# A fitted model's guesses (not simulated directly)

Within ML-HSE06+SOC, the In0.125Ga0.875As0.6875Sb0.3125–SiGe (Ge content 25%) heterointerface on a (110) GaAs substrate (remark: this method failed a lab check) is found to have a VBO (first layer relative to the second layer) of 0.5 eV.
the HgZnTe (Hg content 62.5%)–Cd0.6875Zn0.3125Se0.0625Te0.9375 heterointerface on a (001) CdTe substrate was studied in ML-HSE06+SOC (remark: this method failed a lab check), where its VBO (first layer relative to the second layer) equals 0.3 eV.
the SiGe (Ge content 81.25%)–SiGe (Ge content 50%) heterointerface on a (110) GaAs substrate was studied in ML-HSE06+SOC (remark: this method failed a lab check), where its VBO (first layer relative to the second layer) equals 0.2 eV.
Within ML-HSE06+SOC, the SiSn (Sn content 6.25%)–Al0.5625Ga0.4375As0.4375P0.5625 heterointerface on a (001) Si0.5Ge0.5 substrate (remark: this method failed a lab check) is found to have a VBO (first layer relative to the second layer) of 0.4 eV.
Within ML-HSE06+SOC, the ZnS–GaAsP (P content 37.5%) heterointerface on a (110) ZnS0.5Te0.5 substrate (remark: this method failed a lab check) is found to have a VBO (first layer relative to the second layer) of -1.3 eV.
the InGaP (In content 18.75%)–AlAsP (P content 50%) heterointerface on a (001) GaP substrate was studied in ML-HSE06+SOC (remark: this method failed a lab check), where its VBO (first layer relative to the second layer) equals 0.3 eV.
Within ML-HSE06+SOC, the In0.125Al0.75Ga0.125As–GaAsSb (Sb content 68.75%) heterointerface on a (001) InP substrate (remark: this method failed a lab check) is found to have a VBO (first layer relative to the second layer) of -0.9 eV.
In0.1875Al0.625Ga0.1875N/In0.1875Al0.8125N on GaN(10−10) was studied in ML-HSE06+SOC (remark: this method failed a lab check), where its VBO (first layer relative to the second layer) equals 0.0 eV.
Within ML-HSE06+SOC, the In0.5Al0.5As0.875Sb0.125–CdSSe (Se content 12.5%) heterointerface on a (001) GaSb substrate (remark: this method failed a lab check) is found to have a VBO (first layer relative to the second layer) of 1.1 eV.
the GaSb–In0.625Ga0.375As0.1875P0.8125 heterointerface on a (110) InP substrate was studied in ML-HSE06+SOC (remark: this method failed a lab check), where its VBO (first layer relative to the second layer) equals 1.1 eV.
the MgSSe (Se content 18.75%)–SiSn (Sn content 12.5%) heterointerface on a (001) Si0.375Ge0.625 substrate was studied in ML-HSE06+SOC (remark: this method failed a lab check), where its VBO (first layer relative to the second layer) equals -2.2 eV.
Within ML-HSE06+SOC, the In0.25Ga0.75As0.25Sb0.75–AlAsSb (Sb content 31.25%) heterointerface on a (110) InP0.75Sb0.25 substrate (remark: this method failed a lab check) is found to have a VBO (first layer relative to the second layer) of 0.6 eV.
In0.875Ga0.125As/In0.625Al0.375As on In0.0625Ga0.9375As(001) was studied in ML-HSE06+SOC (remark: this method failed a lab check), where its VBO (first layer relative to the second layer) equals 0.3 eV.
Within ML-HSE06+SOC, the AlGaAs (Al content 68.75%)–Al0.5Ga0.5As0.8125Sb0.1875 heterointerface on a (001) GaAs substrate (remark: this method failed a lab check) is found to have a VBO (first layer relative to the second layer) of -0.5 eV.
Within ML-HSE06+SOC, the InGaAs (In content 50%)–In0.3125Al0.6875As0.125P0.875 heterointerface on a (001) Si0.5Ge0.5 substrate (remark: this method failed a lab check) is found to have a VBO (first layer relative to the second layer) of 1.0 eV.
Within ML-HSE06+SOC, the CdSe–In0.6875Ga0.3125As0.6875Sb0.3125 heterointerface on a (001) GaSb substrate (remark: this method failed a lab check) is found to have a VBO (first layer relative to the second layer) of -1.1 eV.